Crystal & Symmetry & Method & Shear wave velocity [km/s] \\
\hline
Fe5Ge6Al & Immm, orthorhombic & ML-DFT (r2SCAN) & 3.13 \\
Sr14Ac4P3Pt2N4 & P63mc, hexagonal & ML-r2SCAN+rVV10 & 1.95 \\
Ba3ScAl8 & P3m1, trigonal & ML-DFT (r2SCAN) & 3.07 \\
La4V7InFe30Ir4 & P4/mmm, tetragonal & ML-DFT (r2SCAN) & 2.43 \\
PdAl3 & Pnma, orthorhombic & ML-DFT (r2SCAN) & 3.26 \\
PdCoB & Pnma, orthorhombic & ML-DFT (r2SCAN) & 2.91 \\
Ir4Cu5 & I4/mmm, tetragonal & ML-DFT (r2SCAN) & 2.42 \\
Sr4GaSiTe2 & P2/m & ML-r2SCAN+rVV10 & 2.20 \\
Y6SnGeTe2SeO3 & C2/m, monoclinic & ML-DFT (r2SCAN) & 2.70 \\
C8H13BaCoNO10 & P-1, triclinic & ML-r2SCAN+U & 2.24 \\
BaSc3Pd4 & P4/mmm, tetragonal & ML-DFT (r2SCAN) & 1.92 \\
Ni6Mo5Al & Immm, orthorhombic & ML-DFT (r2SCAN) & 3.32 \\
Ni3Ga2Al8 & Cmmm, orthorhombic & ML-DFT (r2SCAN) & 3.96 \\
Ho6Al2InGa3 & Imm2, orthorhombic & ML-DFT (r2SCAN) & 2.30 \\
Mg2GeS & R3m & ML-DFT (r2SCAN) & 3.19 \\
Ca3Ag3Mn8 & Immm, orthorhombic & ML-DFT (r2SCAN) & 2.52 \\
Ni3ZnB & Pmma & ML-DFT (r2SCAN) & 2.98 \\
NiTi2(SbO4)3 & R-3c, rhombohedral & ML-r2SCAN+U & 3.84 \\
Sc2CuS4 & P21/m, monoclinic & ML-DFT (r2SCAN) & 3.14 \\
Yb6Ti4Ir8O33 & C2/c, monoclinic & ML-DFT (r2SCAN) & 3.08 \\
CaPt2 & Fd-3m & ML-DFT (r2SCAN) & 2.26 \\
V2Au3Pt3 & Pm & ML-DFT (r2SCAN) & 1.78 \\
Nb6WPd & Amm2, orthorhombic & ML-DFT (r2SCAN) & 2.48 \\
Ca3CoC4 & C2/m, monoclinic & ML-DFT (r2SCAN) & 3.20 \\